Estimated by a model fitted to DFT

Crystal, Symmetry, System, Method, Remark, (-2/-3) level measured from the valence band maximum [eV]
HfSiO4, I41/amd, Fe_Si-Re_Si complex, ML-estimated HSE06, shallow levels aren't counted, 6.11